# Learned estimates of DFT results for materials that may not exist (not first-principles results)

## PbTiO3/Ba0.5Sr0.5TiO3 on SrTiO3(001)
an ML model of a dielectric-dependent hybrid + spin-orbit coupling results
remark: this method failed a lab check
conduction-band offset (second layer minus the first layer): 0.02 eV

## orthorhombic SrSi6N8 (100)/rhombohedral CaCN2 (01-12) junction
ML-r²SCAN+rVV10 results
remark: this method failed a lab check
interfacial work of separation: 1.49 J/m2

## Bi14Mo5O36 [C2], H interstitial defect (H_i)
ML-HSE06 results
remark: further charges may be stable
acceptor ionization energy (0/-): 3.26 eV

## GeN2Na8O3 [P1], neutral O vacancy defect (VO), in the oxygen-rich limit
ML-r2SCAN results
defect formation enthalpy ΔH_f: 4.27 eV

## H3K2LiO24P6Zn6 [P2_1/c], Al substitutional on Zn (AlZn), in the growth environment that most promotes this defect
ML-r²SCAN with HSE06 band edges results
remark: further charges may be stable
formation energy (E_F = E_g/2): 0.70 eV

## MoZnAl amorphous alloy (atomic ratio Mo:Zn:Al = 64:22:14)
ML-r2SCAN results
remark: a learned potential made the glass
formation energy E_f: 0.17 eV atom⁻¹

## MoNi3O6 [R3], neutral Ni vacancy defect (VNi), in the nickel-rich limit
ML-r2SCAN results
defect formation enthalpy ΔH_f: 3.55 eV

## In0.125Ga0.875As/In0.25Al0.75As heterojunction grown on InP(001)
ML-HSE06 + spin-orbit coupling results
remark: this method failed a lab check
valence-band offset (first layer minus the second layer): 0.46 eV